- La2Rb3S6U [Cc, monoclinic]: ML-r2SCAN+rVV10 effective mass of a hole (m*h) 18.5 m0
- F12IrNi2Ru [C2/m, monoclinic]: ML-DFT-r2SCAN effective mass of a hole (m*h) 13.3 m0
- CdBiNpO6 [P-31c]: ML-DFT-r2SCAN effective mass of a hole (m*h) 1.88 m0
- Ba2P2Se7 [Amm2, orthorhombic]: ML-DFT-r2SCAN effective mass of a hole (m*h) 1.23 m0
- Ca2Cu2Te3 [C2, monoclinic]: ML-HSE06 with spin-orbit coupling where it matters, averaged at 300 K, over all directions ⟨mh*⟩ (HSE06) 0.45 m0
- MnO6SnV [P2/c, monoclinic]: ML-r2SCAN+U effective mass of a hole (m*h) 2.59 m0
- MgO13P3V3 [P2_1/m, monoclinic]: ML-r2SCAN+U effective mass of a hole (m*h) 7.8 m0
- RbSmSiSe4 [P212121]: ML-r2SCAN+rVV10 effective mass of a hole (m*h) 1.13 m0
- Ba6Ca3Sb2P4 [I4/mmm]: ML-r2SCAN+rVV10 effective mass of a hole (m*h) 0.58 m0
- Se4TlY [P4/nbm, tetragonal]: ML-HSE06 with spin-orbit coupling where it matters, averaged at 300 K, over all directions ⟨mh*⟩ (HSE06) 0.38 m0
- BaCdK2P2 [Pmc2_1, orthorhombic]: ML-r2SCAN+rVV10 effective mass of a hole (m*h) 0.82 m0
- LiCa2PuO6 [P-1]: ML-r2SCAN+U effective mass of a hole (m*h) 4.2 m0
- AlCs2LiP2 [Ibam, orthorhombic]: ML-r2SCAN+rVV10 effective mass of a hole (m*h) 1.21 m0
- ordered LiMg0.5Cd0.5Bi [P-4m2, tetragonal]: ML-r2SCAN+rVV10 effective mass of a hole (m*h) 0.289 m0
- AlCl9V2 [C2/c, monoclinic]: ML-r2SCAN+U+rVV10 effective mass of a hole (m*h) 12.2 m0
- Ca2Cl6Tl3U [C2/m, monoclinic]: ML-r2SCAN+rVV10 effective mass of a hole (m*h) 17.4 m0
- Co4O12Sr3Th2 [C2/c, monoclinic]: ML-r2SCAN+U effective mass of a hole (m*h) 2.08 m0
- Li4NScSe8Si2 [I-42m, tetragonal]: ML-DFT-r2SCAN effective mass of a hole (m*h) 1.28 m0
- Pb2(PO4)Zn [P21/c]: ML-DFT-r2SCAN effective mass of a hole (m*h) 2.83 m0
- Cs3LaO6Sb2 [P-3m1, trigonal]: ML-r2SCAN+rVV10 effective mass of a hole (m*h) 1.43 m0
- CoCuO16Sr14 [R-3m, rhombohedral]: ML-r2SCAN+U effective mass of a hole (m*h) 9.6 m0
- ordered K0.5Na0.5BaBO3 [C2/m, monoclinic]: ML-DFT-r2SCAN effective mass of a hole (m*h) 3.18 m0
- Cd3SSe2 [Cc, monoclinic]: ML-DFT-r2SCAN effective mass of a hole (m*h) 0.83 m0
- LaAl4Co2BiO12 [Cmcm]: ML-r2SCAN+U effective mass of a hole (m*h) 4.6 m0
- Al3GaTe5S [P-62m]: ML-r2SCAN+rVV10 effective mass of a hole (m*h) 0.92 m0
- Ba2AlPS6 [Fm-3m]: ML-DFT-r2SCAN effective mass of a hole (m*h) 0.82 m0
- Rb2Y2ZrSe6 [C2/m]: ML-r2SCAN+rVV10 effective mass of a hole (m*h) 0.63 m0
- Cr2LaO8Rb [Pca2_1, orthorhombic]: ML-DFT-r2SCAN effective mass of a hole (m*h) 10.3 m0
- ZrAs2O5 [P-1]: ML-r2SCAN+rVV10 effective mass of a hole (m*h) 2.01 m0
- AsBa3CrO11Sr2Ta [C2/m, monoclinic]: ML-r2SCAN+U effective mass of a hole (m*h) 4.9 m0
- Bi2CoO6Ti [Pm, monoclinic]: ML-r2SCAN+U effective mass of a hole (m*h) 4.6 m0
- Li9NO11Si2 [P1, triclinic]: ML-DFT-r2SCAN effective mass of a hole (m*h) 14.9 m0